ML-r²SCAN gives LuYAl₂O₆ (Pmc2₁, no. 26) (T = 300 K) an isotopically pure κ_ph of 8.9 W/m-K.
ML-r²SCAN predicts that Sr₂ZnP₂ (I4/mmm, no. 139) (T = 300 K) has an isotopically pure κ_ph of 3.7 W/m-K.
ML-r²SCAN+U gives Sr₁₀FePb₄O₂₀ (I4/m, no. 87) (T = 300 K) an isotopically pure κ_ph of 2.06 W/m-K.
ML-r²SCAN+rVV10 predicts that Rb₄Li₂ScGe₂Br₁₃ (C2/m, no. 12) (T = 300 K) has an isotopically pure κ_ph of 0.36 W/m-K.
ML-r²SCAN+U gives Cu₂O₂F (C2/c, no. 15) (T = 300 K) an isotopically pure κ_ph of 12.9 W/m-K.
ML-r²SCAN gives Ta₃TeAs₃OsO₁₆ (P2₁/m, no. 11) (T = 300 K) an isotopically pure κ_ph of 3.3 W/m-K.
ML-r²SCAN gives K₂Ti(NpO₃)₆ (R3̄, no. 148) (T = 300 K) an isotopically pure κ_ph of 2.45 W/m-K.
ML-r²SCAN gives ZrTiNb2O6N2 (P-1) a mean κ_lat at room temperature with no phonon–isotope scattering (r2SCAN phonon BTE) of 7.0 W/m-K.
ML-r²SCAN+rVV10 gives ZrSeO (P3m1) a mean κ_lat at room temperature with no phonon–isotope scattering (r2SCAN phonon BTE) of 13.1 W/m-K.
ML-r²SCAN gives InZrCl7 (P21/c) (at 300 K) an isotopically pure κ_ph of 0.54 W/m-K.
ML-r²SCAN+rVV10 predicts that Gd₅Y₃Al₂ZnSnO₁₈ (P1̄, no. 2) (T = 300 K) has an isotopically pure κ_ph of 3.04 W/m-K.
ML-r²SCAN gives SrAl₄Te₇ (Pmn2₁, no. 31) (T = 300 K) an isotopically pure κ_ph of 0.48 W/m-K.